Formula & Symmetry & Method & ħω_p [eV] \\
\hline
monoclinic Sc$_{6}$PdCu$_{2}$S$_{3}$ & C2/m, #12 & ML-r²SCAN & 2.73 \\
monoclinic La$_{3}$Y$_{3}$AgSb$_{5}$ & C2, #5 & ML-r²SCAN & 2.18 \\